# Neural-network predictions for real and hypothetical materials

Within ML-r2SCAN+rVV10, Sb51Se16Sr20Te13 glass (remark: a learned potential made the glass) is found to have a mass density (ρ) of 5.53 g cm⁻³.

Fe0.5B0.4Co0.1 glass was studied in ML-r2SCAN meta-GGA (remark: a learned potential made the glass), where its mass density (ρ) equals 7.04 g cm⁻³.